## Nb4 Pd1 Ta1 (P-1, no. 2)
ML-r2SCAN results
imaginary part of the dielectric constant due to interband transitions at 3 eV: 17.0

## Nb2 Si2 Zn1 (C2/m, no. 12)
ML-r2SCAN results
CIELAB lightness: 76.2